Predictions of a model fitted to DFT for materials that may not exist (not simulated directly)

According to ML-r2SCAN, Rh2TaIn in I4/mmm has a modulus of elasticity in shear of 81 GPa.
At the ML-r2SCAN+U level, Cs2MnV2O6Cl2 in Cmm2 shows a modulus of elasticity in shear of 13.4 GPa.
According to ML-r2SCAN, Na2YIr4Sn4 in I4/mmm has a modulus of elasticity in shear of 33.5 GPa.
According to ML-r2SCAN+rVV10, KGa3Br8 in C2/m has a modulus of elasticity in shear of 5.4 GPa.
At the ML-r2SCAN level, CoPt5Cu4 in P4/mmm shows a modulus of elasticity in shear of 75 GPa.
According to ML-r2SCAN, Sc3Zn6Ir6PdCu2Bi3As6 in Imm2 has a modulus of elasticity in shear of 50 GPa.
At the ML-r2SCAN level, CrMnPd6 in P4/mmm shows a modulus of elasticity in shear of 59 GPa.
According to ML-r2SCAN, TiMnAl2 in Cmcm has a modulus of elasticity in shear of 68 GPa.